Estimates for ideal, clean interfaces

interface between TiN (001) and MnP-structured PdSi (011) by estimated r2SCAN+rVV10 (remark: this method has passed no lab check, and failed one on pairs that react) => ideal work of separation (W_sep) 1.65 J/m2
hexagonal Pt2B (0001) covered by TiAl3-type NbGa3 (001) by estimated r2SCAN+rVV10 => separation work 3.64 J/m2
cubic Ag2O (100) covered by rhombohedral LiPb (11-20) by estimated r2SCAN+rVV10 (remark: this method failed a lab check: work of separation) => separation work 2.01 J/m2
cubic AlAs (110) covered by orthorhombic RuP2 (101) by estimated r2SCAN+rVV10 => separation work 1.62 J/m2
Pm-3m Ti3AlC(110) on Pm-3m Ni3Ge(100) by estimated r2SCAN+rVV10 => separation work 5.38 J/m2
R-3m PtCoO2(0001) on I4/mmm Bi2O2Se(112) by estimated r2SCAN+rVV10 (remark: this method failed a lab check: work of separation) => separation work 2.7 J/m2
P63/mcm Zr5Ge3(10-10) on I4/mmm Cs2HgO2(110) by estimated r2SCAN+rVV10 (remark: this method failed a lab check: work of separation) => separation work 2.44 J/m2
orthorhombic Si2N2O (110) covered by face-centered cubic Pt (110) by estimated r2SCAN+rVV10 (remark: this method failed a lab check: work of separation) => separation work 2.05 J/m2
C2/c BiO2(111) on Pnma PbCl2(001) by estimated r2SCAN+rVV10 => separation work 0.55 J/m2
interface between Pb (001) and zircon-structured YVO4 (110) by estimated r2SCAN+rVV10 (remark: this method failed a lab check: a work of adhesion's change between two substrates) => ideal work of separation (W_sep) 0.4 J/m2
L12 NbRh3 (100) covered by orthorhombic ScGe2 (010) by estimated r2SCAN+rVV10 => separation work 4.85 J/m2
hexagonal Tm (0001) covered by orthorhombic Ru5Si3 (010) by estimated r2SCAN+rVV10 => separation work 4.25 J/m2